According to ML-r2SCAN on a learned potential's paths, migration of the Hf vacancy in Hf$_2$Si (dihafnium silicide) (space group No. 140) (path: the easiest) has a diffusion barrier of 2.21 eV.